Estimates, from a fitted model

Each compound, then its ML-estimated CTE [10⁻⁶/K]
SmIn0.96Sn0.04Ni: 14.4
Re0.5Ru0.5: 6.1
SrCd2SiSe4: 13.2
LiCl0.9F0.1: 43.9
SrEuNiO4: 10.5
Li13Si3.4C0.6: 26.7
RbLu(CrO4)2: 16.5
MoN2: 5.0